Estimates, from a fitted model

Columns: ML-estimated smallest direct gap [eV]; ML-estimated Debye θ [K]; ML-estimated total thermal conductivity [W/m·K]; ML-estimated bandgap [electron volts]
Ba1.4994Ca0.2646H2.529I | 3.54 210 1.4 3.10
GeS0.23Se0.77 (No. 62) | 1.27 229 1.5 1.27
C6As2H16PbCl2 | 4.17 209 1.3 3.48
Sr17Al2Ge2N16 | 1.88 335 1.8 1.67
Re0.01Mo0.99Se2 | 1.45 252 29 1.42
InTe2 (No. 140) | 0.90 162 0.73 0.76
K2CeCl6 (No. 12) | 3.17 172 1.2 2.97
Ce2AlAs3 | 0.84 266 2.0 0.74
VNO | 1.92 542 10 1.30
Ag2SiS3 | 2.91 221 0.27 2.77
TbGaHg2Se4 (No. 82) | 1.62 165 0.53 1.45
Na8AlSeN3 | 2.10 386 2.2 1.67
Ga0.026Ge0.966Sn0.008 | 0.74 342 10 0.65
ZrAg2S3 | 1.76 199 0.50 1.53
K3O30W10 | 2.99 349 4.0 3.07
Ba0.3Sr0.7TiO3 | 3.73 482 4.3 3.35
TaNS | 1.90 326 9 1.50
Na2PdN2 | 1.83 362 5.2 1.09
Zn3SbN | 0.76 267 3.3 0.54
AgRhSe2 | 0.65 185 1.2 0.52
K2PbBr6 | 2.18 123 0.48 2.24